{"compound": "BaSr3F8", "space_group": "Pm-3m", "system": "Rh on Sr's site", "method": "ML-DD-RSH-CAM", "remark": "further charges may be stable", "(-1/0) defect level above the top of the valence band [eV]": 9.34}
{"compound": "Ag2La2O2SeTe", "space_group": "#99", "system": "point defect V_Ag", "method": "ML-HSE06", "remark": "further charges may be stable", "(-1/0) defect level above the top of the valence band [eV]": 0.00}